This document contains no calculations or measurements, only machine-learned estimates of what each named method would give. Some random noise has been added.

For HfO2 (Pca21) with N on the O sublattice sitting right next to the H_i defect, the defect-pair binding energy (all species neutral, positive for attraction) at the ML-estimated HSE06 level of theory is 4.3 eV.
We consider the first-neighbour pair formed by the N_O substitutional defect and a single H interstitial in SnO2 (P42/mnm), for which the ML-estimated HSE06 pair binding energy (energy of the isolated neutral defects minus that of the neutral pair) is 3.4 eV.
What does ML-estimated HSE06 give for the defect-defect binding energy of the Au-on-Si substitution with one W atom in an interstitial position as its nearest neighbour in Si (Fd-3m) (remark: all defects neutral)? 1.5 eV.
Estimated pair binding energy (energy of the isolated neutral defects minus that of the neutral pair) for wurtzite BeO with Si occupying one O site sitting right next to an interstitial Li atom (ML-estimated HSE06): 3.8 eV.
The table lists the ML-estimated r2SCAN segregation energy for substitutional Be at an interface site in the ScGe/Ge(001) stack (remark: an idealized interface) as -1.4 eV.
